These calculated values have been blurred a little, so none is exact

{"compound": "MgO", "system": "N_O–Al_Mg center", "method": "approximate HSE06", "remark": "Al_Mg–N_O(+4) may not be converged", "binding energy for Al_Mg• + N_O••• ⇌ (Al_Mg-N_O)•••• (isolated defects minus complex) [eV]": -0.75}
{"compound": "HfZrO4", "space_group": "No. 7", "system": "N_O–Ga_Hf center, ordered alloy", "method": "approximate HSE06", "remark": "Ga_Hf–N_O(-4) can rearrange into a lower defect; some electrons of Ga_Hf–N_O(-4) may be the host's own; the host may rearrange around Ga_Hf–N_O(-4); some electrons of Ga_Hf(-3) may be the host's own; the host may rearrange around Ga_Hf(-3)", "binding energy for EF at the CBM (isolated defects minus complex) [eV]": -0.63}
{"compound": "Si", "system": "N_i–Te_Si center", "method": "approximate HSE06", "binding energy for EF at the CBM (isolated defects minus complex) [eV]": 0.61}
{"compound": "bixbyite In2O3", "space_group": "Ia-3", "system": "C on O's site next to C on O's site", "method": "approximate HSE06", "remark": "a level of C_O–C_O may be missing", "binding energy for neutral pair from neutral constituents (isolated defects minus complex) [eV]": 5.16}